# Surrogate-model predictions for known or invented materials

Calculations on Zr₂ScAgTe₆ (space group P312, No. 149) with ML-r2SCAN + spin-orbit coupling yield a CB spin splitting of 0.2 meV.
Calculations on TaSrBaBO₆ (space group R3, No. 146) with ML-r2SCAN + spin-orbit coupling yield a CB spin splitting of 2.7 meV.